A machine-learned model estimated all of the following values to approximate the stated functional; they are not calculations or measurements. Some random noise has been added.

The segregation energy for the Ni2Si (Co2Si type)/SiGe(110) interface with a substitutional N atom (remark: an idealized interface), according to ML-estimated r2SCAN, is about -2.1 eV.
For the pair binding strength (energy by which the neutral pair lies below its separate neutral constituents) for the first-neighbour pair formed by substitutional Zr on the Te site and an adsorbed Zr atom in monolayer MoTe2, the ML-estimated HSE06 value is 1.1 eV.
As for the Nb interstitial in the interfacial region of Ti3Cu4/Si(001) (remark: an idealized interface), the energy of segregation (dopant at the optimal interface site minus dopant in the semiconductor) with ML-estimated r2SCAN comes out at about -1.9 eV.
The predicted relaxed separation work for the NiAl(110)/Ti-ended aluminium diboride-type TiB2(0001) interface with Si at a dose of 1.3e15 cm^-2 (remark: this method has passed no lab check, and failed one on pairs that react), using ML-estimated r2SCAN+rVV10, is 2.6 J/m².
If you need the pairing energy (isolated neutral defects minus neutral pair, positive if bound) for Au at an interstitial site adjacent to the Ag-on-Si substitution in Si (Fd-3m), ML-estimated HSE06 gives 1.4 eV.
We report the ML-estimated HSE06 pair binding energy (energy of the isolated neutral defects minus that of the neutral pair) for one Nb atom in an interstitial position adjacent to Y occupying one Si site in silicon as 2.2 eV.
Entry for the Sn(100)/Ti-ended Ti5Si3(0001) (Mn5Si3 structure) stack with 13.9 atoms of Cl per square nanometre between the layers (remark: this method has passed no lab check, and failed one on pairs that react): ML-estimated r2SCAN+rVV10 work of separation (relaxed, with the impurity staying on whichever surface gives the lower energy) = about 0.30 J/m².
The ML-estimated HSE06 association energy (energy released on pairing, with all species neutral) for the Mn_Ga substitutional defect directly beside an empty As lattice site in In0.5Ga0.5As, with In and Ga in alternate (001) planes (the real alloy is mostly random) is 0.06 eV.
The ML-estimated HSE06 interstitial binding energy (relative to the existing neutral cluster and a distant neutral interstitial, positive if bound) for silicon containing an interstitial Mo atom attached to a vacancy decorated with one In on adjacent substitutional sites is 2.2 eV.
For the segregation energy for an interstitial Ni atom in the interfacial region of Sr/Ge(001) (remark: an idealized interface), the ML-estimated r2SCAN value is -1.19 eV.
For reference, the ML-estimated r2SCAN best-site segregation energy (interface minus semiconductor interior) for a single Mn interstitial at the buried interface of Nb3Ge-covered Ge(110) (remark: an idealized interface) is -3.31 eV.
